Estimates for ideal, clean interfaces

## Fm-3m SrF2(110) on I-42d CuGaSe2(110)
ML-predicted r2SCAN+rVV10 results
work of separation W_sep: 0.7 J m-2

## Nb2AlC (0001) [P63/mmc] deposited on Cu (111) [Fm-3m]
ML-predicted r2SCAN+rVV10 results
work of separation W_sep: 4.5 J m-2

## CaAgAs (0001) [P-62m] deposited on BaGeF6 (11-20) [R-3m]
ML-predicted r2SCAN+rVV10 results
work of separation W_sep: 0.8 J m-2

## BP (100) [F-43m] deposited on AgYTe2 (100) [P-421m]
ML-predicted r2SCAN+rVV10 results
work of separation W_sep: 1.5 J m-2

## TiAl (110) [P4/mmm] deposited on CuAlSe2 (110) [I-42d]
ML-predicted r2SCAN+rVV10 results
remark: this method failed a lab check: work of separation
work of separation W_sep: 1.5 J m-2

## I4/mcm CuAl2(101) on I41/amd YSi2(001)
ML-predicted r2SCAN+rVV10 results
work of separation W_sep: 2.4 J m-2

## film of Mo (110) on Ti-terminated 211 MAX-type Ti2AlN (0001)
ML-predicted r2SCAN+rVV10 results
remark: this method has passed no lab check, and failed one on pairs that react
work of separation W_sep: 5.8 J m-2

## YB2 (10-11) [P6/mmm] deposited on TiSi2 (111) [Fddd]
ML-predicted r2SCAN+rVV10 results
work of separation W_sep: 2.8 J m-2

## film of CuAu (101) on MnP-type PtSi (011)
ML-predicted r2SCAN+rVV10 results
remark: this method has passed no lab check, and failed one on pairs that react
work of separation W_sep: 2.3 J m-2

## R-3m Ca2PI(10-14) on Ima2 Ba2In2O5(100)
ML-predicted r2SCAN+rVV10 results
work of separation W_sep: 1.1 J m-2

## ScNi2 (111) [Fd-3m] deposited on As2Te3 (100) [C2/m]
ML-predicted r2SCAN+rVV10 results
remark: this method failed a lab check: work of separation
work of separation W_sep: 2.7 J m-2

## F-43m AlSb(110) on Fm-3m PrN(100)
ML-predicted r2SCAN+rVV10 results
work of separation W_sep: 0.8 J m-2

## HfSi2 (001) [Cmcm] deposited on Nb3B4 (001) [Immm]
ML-predicted r2SCAN+rVV10 results
work of separation W_sep: 3.7 J m-2

## LaZn5 (0001) [P6/mmm] deposited on SrTe (100) [Fm-3m]
ML-predicted r2SCAN+rVV10 results
remark: this method failed a lab check: work of separation
work of separation W_sep: 0.9 J m-2

## TiSi (110) [Pnma] deposited on ZnSnF6 (01-12) [R-3]
ML-predicted r2SCAN+rVV10 results
remark: this method failed a lab check: work of separation
work of separation W_sep: 0.8 J m-2

## VH2 (110) [Fm-3m] deposited on Ca2Ga2O5 (010) [Ima2]
ML-predicted r2SCAN+rVV10 results
remark: this method failed a lab check: work of separation
work of separation W_sep: 1.8 J m-2

## AgMg(110) on TiN(001) (rock salt structure)
ML-predicted r2SCAN+rVV10 results
remark: this method has passed no lab check, and failed one on pairs that react
work of separation W_sep: 1.2 J m-2

## film of Sb (0001) on antifluorite-type Li2O (111)
ML-predicted r2SCAN+rVV10 results
remark: this method failed a lab check: a work of adhesion's change between two substrates
work of separation W_sep: 0.3 J m-2

## Co (100) [Fm-3m] deposited on LaGa2 (10-12) [P6/mmm]
ML-predicted r2SCAN+rVV10 results
work of separation W_sep: 2.7 J m-2

## Fm-3m YH2(110) on Ibam Ba2ZnSb2(010)
ML-predicted r2SCAN+rVV10 results
remark: this method failed a lab check: work of separation
work of separation W_sep: 0.8 J m-2

## NiAl (110) [Pm-3m] deposited on HfRu (111) [Pm-3m]
ML-predicted r2SCAN+rVV10 results
work of separation W_sep: 4.1 J m-2

## Ta2Ni (110) [I4/mcm] deposited on PrB6 (111) [Pm-3m]
ML-predicted r2SCAN+rVV10 results
work of separation W_sep: 4 J m-2

## Dy (0001) [P63/mmc] deposited on Zr5Te4 (110) [I4/m]
ML-predicted r2SCAN+rVV10 results
work of separation W_sep: 1.8 J m-2

## PrMg (111) [Pm-3m] deposited on Ta2N (11-2-1) [P-31m]
ML-predicted r2SCAN+rVV10 results
work of separation W_sep: 2.7 J m-2

## ZnRh2O4 (100) [Fd-3m] deposited on PdSe2 (001) [Pbca]
ML-predicted r2SCAN+rVV10 results
work of separation W_sep: 1.1 J m-2

## YPt2 (100) [Fd-3m] deposited on ErMg (110) [Pm-3m]
ML-predicted r2SCAN+rVV10 results
work of separation W_sep: 3.2 J m-2

## Sb2Se3 (101) [Pnma] deposited on ZnSe (110) [F-43m]
ML-predicted r2SCAN+rVV10 results
work of separation W_sep: 0.3 J m-2

## SrO (100) [Fm-3m] deposited on CdF2 (110) [Fm-3m]
ML-predicted r2SCAN+rVV10 results
work of separation W_sep: 1.5 J m-2

## TiAlN2 (001) [P4/mmm] [rock salt (100)] deposited on Nd2S3 (101) [Pnma]
ML-predicted r2SCAN+rVV10 results
remark: this method failed a lab check: work of separation
work of separation W_sep: 1 J m-2

## ZrRh3 (111) [Pm-3m] deposited on Li2AgSb (100) [F-43m]
ML-predicted r2SCAN+rVV10 results
remark: this method failed a lab check: work of separation
work of separation W_sep: 2.2 J m-2

## YbIn (111) [Pm-3m] deposited on YbHg (111) [Pm-3m]
ML-predicted r2SCAN+rVV10 results
work of separation W_sep: 2.3 J m-2

## P42/mnm CoGa3(001) on Pa-3 MgSe2(110)
ML-predicted r2SCAN+rVV10 results
remark: this method failed a lab check: work of separation
work of separation W_sep: 1.8 J m-2